{"formula": "trigonal Fe₆Ta₄O₁₉", "sg": "#162", "xc": "ML-r2SCAN", "remark": "without LO-TO splitting", "highest zone-center phonon [cm⁻¹]": 894}
{"formula": "cubic Hf₆P₂₃", "sg": "#225", "xc": "ML-r2SCAN", "remark": "without LO-TO splitting", "highest zone-center phonon [cm⁻¹]": 473}
{"formula": "La3ScCuAgSe8", "sg": "F-43m", "xc": "ML-r2SCAN", "remark": "without LO-TO splitting", "highest zone-center phonon [cm⁻¹]": 242}
{"formula": "NaPuVF6", "sg": "P-31c", "xc": "ML-r2SCAN+U", "remark": "without LO-TO splitting", "highest zone-center phonon [cm⁻¹]": 481}
{"formula": "orthorhombic C₁₅H₁₉CoO", "sg": "#44", "xc": "ML-r2SCAN", "remark": "without LO-TO splitting", "highest zone-center phonon [cm⁻¹]": 3205}
{"formula": "GdGaTe2", "sg": "P1", "xc": "ML-r2SCAN+rVV10", "remark": "without LO-TO splitting", "highest zone-center phonon [cm⁻¹]": 181}
{"formula": "orthorhombic silver zinc tin sulfide", "sg": "#31", "xc": "ML-HSEsol", "remark": "without LO-TO splitting", "highest zone-center phonon [cm⁻¹]": 367}
{"formula": "Sr3AlHfTaO9", "sg": "P3m1", "xc": "ML-r2SCAN", "remark": "without LO-TO splitting", "highest zone-center phonon [cm⁻¹]": 879}